{"formula": "CuBe2GaS4", "sg": "I-42m", "case": "Li-for-Be substitution", "xc": "an ML model of the study of a defect (r2SCAN, against HSE06's band edges, with one trapped carrier's self-interaction removed)", "remark": "further charges may be stable", "E_f(defect) at EF = (EV + EC)/2 for the most favorable chemical potentials [eV]": -0.30}
{"formula": "AgCu2SbS4", "sg": "I-42m", "case": "Sr-for-Ag substitution, at the allowed chemical potentials that minimize its formation energy", "xc": "ML-r2SCAN with HSE06 band edges", "remark": "further charges may be stable", "ΔHf (EF = E_VBM + Eg/2) [eV]": 1.47}
{"formula": "ordered Cd0.5Zn0.5S", "sg": "P-4m2", "case": "F-for-S substitution", "xc": "an ML model of the study of a defect (r2SCAN, against HSE06's band edges)", "remark": "further charges may be stable", "E_f(defect) at EF = (EV + EC)/2 for the most favorable chemical potentials [eV]": 0.65}
{"formula": "InNbO4", "sg": "P21/c", "case": "interstitial In, in the growth that favours it most", "xc": "ML-r2SCAN with HSE06 band edges", "remark": "further charges may be stable", "ΔHf (EF = E_VBM + Eg/2) [eV]": -0.54}
{"formula": "Al2Ge3Se9", "sg": "P63/m", "case": "interstitial Se, at the allowed chemical potentials that minimize its formation energy", "xc": "ML-r2SCAN with HSE06 band edges", "remark": "further charges may be stable", "ΔHf (EF = E_VBM + Eg/2) [eV]": 0.90}
{"formula": "Sr2ZnS3", "sg": "Pnma", "case": "interstitial S, at the allowed chemical potentials that minimize its formation energy", "xc": "ML-r2SCAN with HSE06 band edges", "remark": "further charges may be stable", "ΔHf (EF = E_VBM + Eg/2) [eV]": 1.27}
{"formula": "NaMg2AlS4", "sg": "I-42m", "case": "vacant S site, at the allowed chemical potentials that minimize its formation energy", "xc": "ML-r2SCAN with HSE06 band edges", "remark": "further charges may be stable", "ΔHf (EF = E_VBM + Eg/2) [eV]": 1.73}
{"formula": "BAs (boron arsenide)", "sg": "P63mc", "case": "Ge-for-B substitution, at the allowed chemical potentials that minimize its formation energy", "xc": "ML-r2SCAN with HSE06 band edges", "remark": "further charges may be stable", "ΔHf (EF = E_VBM + Eg/2) [eV]": 2.28}
{"formula": "Ba2ZnSi2O7", "sg": "C2/c", "case": "Mn-for-Zn substitution, at the allowed chemical potentials that minimize its formation energy", "xc": "ML-r2SCAN with HSE06 band edges", "remark": "further charges may be stable", "ΔHf (EF = E_VBM + Eg/2) [eV]": -0.09}
{"formula": "ScAl3Sb4", "sg": "Cm", "case": "Sm-for-Al substitution", "xc": "an ML model of the study of a defect (r2SCAN, against HSE06's band edges)", "remark": "further charges may be stable", "E_f(defect) at EF = (EV + EC)/2 for the most favorable chemical potentials [eV]": 1.81}
{"formula": "CaB4S7", "sg": "Pmn21", "case": "La-for-Ca substitution, at the allowed chemical potentials that minimize its formation energy", "xc": "ML-r2SCAN with HSE06 band edges", "remark": "further charges may be stable", "ΔHf (EF = E_VBM + Eg/2) [eV]": 0.54}
{"formula": "CaBi2O4", "sg": "C2/c", "case": "Be-for-Ca substitution, at the allowed chemical potentials that minimize its formation energy", "xc": "ML-r2SCAN with HSE06 band edges", "remark": "further charges may be stable", "ΔHf (EF = E_VBM + Eg/2) [eV]": 1.24}
{"formula": "CaMgHg2O4", "sg": "I-42d", "case": "Hg-on-Mg antisite defect, at the allowed chemical potentials that minimize its formation energy", "xc": "ML-r2SCAN+rVV10 with HSE06 band edges", "remark": "further charges may be stable", "ΔHf (EF = E_VBM + Eg/2) [eV]": 0.18}
{"formula": "RbAcMo2O8", "sg": "Pbcn", "case": "interstitial H, at the allowed chemical potentials that minimize its formation energy", "xc": "ML-r2SCAN with HSE06 band edges", "remark": "further charges may be stable", "ΔHf (EF = E_VBM + Eg/2) [eV]": 0.32}
{"formula": "AgZn2InS4", "sg": "I-42m", "case": "Sr-for-Ag substitution, at the allowed chemical potentials that minimize its formation energy", "xc": "ML-r2SCAN with HSE06 band edges", "remark": "further charges may be stable", "ΔHf (EF = E_VBM + Eg/2) [eV]": 1.44}
{"formula": "Ag2GeS3", "sg": "Cmc21", "case": "Sb on Ge's site", "xc": "an ML model of the study of a defect (r2SCAN, against HSE06's band edges)", "remark": "further charges may be stable", "E_f(defect) at EF = (EV + EC)/2 for the most favorable chemical potentials [eV]": 0.76}
{"formula": "KTbCr2O8", "sg": "Pm", "case": "interstitial Ga", "xc": "an ML model of the study of a defect (r2SCAN, against HSE06's band edges)", "remark": "further charges may be stable", "E_f(defect) at EF = (EV + EC)/2 for the most favorable chemical potentials [eV]": 0.57}
{"formula": "Na2MnTeO6", "sg": "P-31c", "case": "Sb-for-Te substitution", "xc": "an ML model of the study of a defect (r2SCAN, against HSE06's band edges)", "remark": "further charges may be stable", "E_f(defect) at EF = (EV + EC)/2 for the most favorable chemical potentials [eV]": 0.76}
{"formula": "Cs2Ni3Se4", "sg": "Fmmm", "case": "vacant Se site", "xc": "an ML model of the study of a defect (r2SCAN, against HSE06's band edges)", "remark": "further charges may be stable", "E_f(defect) at EF = (EV + EC)/2 for the most favorable chemical potentials [eV]": 1.46}
{"formula": "SrMg2As2", "sg": "P-3m1", "case": "Mg-on-Sr antisite defect, at the allowed chemical potentials that minimize its formation energy", "xc": "ML-r2SCAN+rVV10 with HSE06 band edges", "remark": "further charges may be stable", "ΔHf (EF = E_VBM + Eg/2) [eV]": 0.61}
{"formula": "Gd2Cu3GeSO7", "sg": "P63/mmc", "case": "Mg-for-Cu substitution, at the allowed chemical potentials that minimize its formation energy", "xc": "ML-r2SCAN with HSE06 band edges", "remark": "further charges may be stable", "ΔHf (EF = E_VBM + Eg/2) [eV]": 1.24}
{"formula": "ZnCd3Se4", "sg": "P-43m", "case": "interstitial B", "xc": "an ML model of the study of a defect (r2SCAN+rVV10, against HSE06's band edges)", "remark": "further charges may be stable", "E_f(defect) at EF = (EV + EC)/2 for the most favorable chemical potentials [eV]": 3.38}
{"formula": "MgCd7O8", "sg": "P3m1", "case": "Cu on Mg's site, in the growth that favours it most", "xc": "ML-r2SCAN with HSE06 band edges", "remark": "further charges may be stable", "ΔHf (EF = E_VBM + Eg/2) [eV]": 0.43}
{"formula": "Ca5Si2N6", "sg": "C2/m", "case": "Al on Si's site, in the growth that favours it most", "xc": "ML-r2SCAN with HSE06 band edges", "remark": "further charges may be stable", "ΔHf (EF = E_VBM + Eg/2) [eV]": -0.07}
{"formula": "pure-silica zeolite A (SiO2)", "case": "interstitial H", "xc": "an ML model of the study of a defect (r2SCAN, against HSE06's band edges)", "remark": "further charges may be stable", "E_f(defect) at EF = (EV + EC)/2 for the most favorable chemical potentials [eV]": 2.11}
{"formula": "KAgS", "sg": "Pnma", "case": "Br on S's site, in the growth that favours it most", "xc": "ML-r2SCAN+rVV10 with HSE06 band edges", "remark": "further charges may be stable", "ΔHf (EF = E_VBM + Eg/2) [eV]": 1.70}
{"formula": "BaAgScSe3", "sg": "P21/m", "case": "Y-for-Ba substitution, at the allowed chemical potentials that minimize its formation energy", "xc": "ML-r2SCAN+rVV10 with HSE06 band edges", "remark": "further charges may be stable", "ΔHf (EF = E_VBM + Eg/2) [eV]": 1.33}
{"formula": "BaSn3O4", "sg": "P-62c", "case": "interstitial Pt", "xc": "an ML model of the study of a defect (r2SCAN, against HSE06's band edges)", "remark": "further charges may be stable", "E_f(defect) at EF = (EV + EC)/2 for the most favorable chemical potentials [eV]": 2.32}
{"formula": "BPSe4", "sg": "P222", "case": "interstitial P, at the allowed chemical potentials that minimize its formation energy", "xc": "ML-r2SCAN+rVV10 with HSE06 band edges", "remark": "further charges may be stable", "ΔHf (EF = E_VBM + Eg/2) [eV]": 2.06}
{"formula": "ordered Mg0.5Cd0.5Te", "sg": "I-42d", "case": "interstitial Te, at the allowed chemical potentials that minimize its formation energy", "xc": "ML-r2SCAN+rVV10 with HSE06 band edges", "remark": "further charges may be stable", "ΔHf (EF = E_VBM + Eg/2) [eV]": 1.74}
{"formula": "BiPO4", "sg": "P21/m", "case": "Pt on Bi's site, in the growth that favours it most", "xc": "ML-r2SCAN with HSE06 band edges", "remark": "further charges may be stable", "ΔHf (EF = E_VBM + Eg/2) [eV]": 1.70}
{"formula": "AgAsS2", "sg": "Cc", "case": "interstitial Ag, at the allowed chemical potentials that minimize its formation energy", "xc": "ML-r2SCAN with HSE06 band edges", "remark": "further charges may be stable", "ΔHf (EF = E_VBM + Eg/2) [eV]": 0.92}